Formula; Symmetry; Method; Bulk modulus B_0 [GPa]
monoclinic Mn12Fe5Sm2B; C2/m; ML-r2SCAN; 83
tetragonal Ni3La2As4; P-4m2; ML-r2SCAN; 109